CaAl2SiS6 (P42/mmc) by ML-G0W0 with spin-orbit coupling → predicted band gap 4.59 eV
triclinic Y₄ZrTi₃I₆N₄O₅ (P-1, #2) by ML-r²SCAN+rVV10 → bulk modulus 40.7 GPa
tetragonal CsCO (I4/mmm, #139) by ML-DFT-HSE06 → predicted band gap 3.45 eV
rhombohedral MnCoRhSn (R3m, #160) by ML-DFT-r2SCAN → shear modulus 73 GPa
tetragonal Cr₃Ge(103) surface (I-4, #82) by ML-DFT (LDA) → work function 4.60 eV
C22H13BrO3 (P-1), H and O on each other's sites, charge: 0 by ML-r²SCAN+rVV10 → energy to exchange two nearby atoms 1.78 eV
hexagonal Th₂PdP₂ (P6₃/mmc, #194) by ML-DFT-r2SCAN → plasma energy in r2SCAN 2.05 eV
rhombohedral Sr₂Hf₇O₁₆ (R-3, #148), vacancy-mediated Sr self-diffusion, ion charge: 2, path: the easiest by ML-HSE06 on a learned potential's paths → migration barrier 1.35 eV